Surrogate-model predictions

Ti_Zn bound to a nearest-neighbour Zn vacancy, q = -2 in wurtzite ZnO was studied in estimated r2SCAN, where its hopping barrier for long-range diffusion equals 1.51 eV.

Diffusing Sb interstitials in charge state -1 in ZrO2 (tetragonal) was studied in ML-r2SCAN, where its migration energy equals 0.91 eV.